A fitted model's guesses for known or invented materials

Formula	Space group	System	Functional	Remark	Result
CaPb3 on ZnS(110)	-	-	ML-DFT-r2SCAN	-	interfacial energy -0.6 J m-2
tetragonal BaMn$_2$N$_2$(101) surface	I4/mmm	-	ML-DFT-r2SCAN	-	ionisation energy 2.5 eV
TiO2-terminated SrTiO$_3$ (001) (cubic perovskite structure)/AgMg (110) interface	-	-	ML-r2SCAN+rVV10	this method failed a lab check	work of separation W$_{sep}$ 1.4 J m-2
InAs (001)/Cr$_3$Si interface	-	-	ML-DFT-r2SCAN	-	interfacial energy 1.9 J m-2
Si (111)/OsO$_2$ interface	-	-	ML-DFT-r2SCAN	-	interfacial energy -4.7 J m-2
BaCa2Xe5F22	Fmmm	-	ML-DFT-r2SCAN	without LO-TO splitting	ω$_{max}$(Γ) 565 cm⁻¹
a-Ge$_{51}$As$_{29}$Te$_{20}$	-	-	ML-DFT-r2SCAN	a learned potential made the glass	low-frequency dielectric constant 25
tetragonal Ba$_2$Pt	P4$_2$/mnm	-	ML-r2SCAN, quasi-harmonic to first order	-	average linear CTE at room temperature (r2SCAN) 13 ×10⁻⁶ K⁻¹
In$_{0.5}$Ga$_{0.5}$As/Al$_{0.0625}$Ga$_{0.9375}$As$_{0.4375}$Sb$_{0.5625}$ interface, (001) orientation, at the in-plane lattice constant of In$_{0.375}$Al$_{0.625}$As	-	-	ML-HSE06+SOC	this method failed a lab check	E$_c$(second layer) - E$_c$(first layer) 0.6 eV
monoclinic sodium tetratitanate	P2$_1$/m	$\mathrm{v_{O}}$ defect, in the growth that favours it most	ML-r2SCAN with HSE06 band edges	further charges may be stable	defect formation enthalpy with the Fermi energy at midgap -1.1 eV
orthorhombic GaSbTe$_2$	Pnma	-	ML-r2SCAN and r2SCAN+rVV10	-	optical dielectric constant 14
triclinic Cs$_3$Na$_3$Ag$_5$Sb$_2$P$_3$S$_{16}$	P$\bar{1}$	-	ML-DFT-r2SCAN	-	hole mass 3.1 m₀
Y4Bi2N	I4/mmm	(112) surface	ML-r2SCAN+rVV10	-	workfunction 3.3 eV
AgAlO$_2$ (10$\bar{1}$0)/BaO$_2$ (001) heterostructure, fit 2	-	-	ML-r2SCAN+rVV10 with HSE06 band edges	-	E$_v$(film) - E$_v$(substrate) -0.7 eV
monoclinic CsNbTlGaO$_5$(10$\bar{1}$) surface	C2/c	-	ML-DFT-r2SCAN	-	surface energy 0.3 J m-2
orthorhombic TiTa$_2$N$_3$(010) surface	Immm	-	ML-DFT-r2SCAN	-	workfunction 2.8 eV